Sr6Os7Ga16 (space group Fm-3m) by ML-r2SCAN meta-GGA => C12 79 GPa